Estimates, from a fitted model

For each compound: ML-estimated melting point [K]; ML-estimated ΔH_f [eV/atom]; ML-estimated coefficient of thermal conductivity [W/(cm K)]; ML-estimated volume per atom [Å³]
I2O7 = 465 -0.14 0.056 14.39
Pt5C3 = 1442 0.24 0.265 12.78
Cs9O2 = 474 -0.62 0.0181 74.4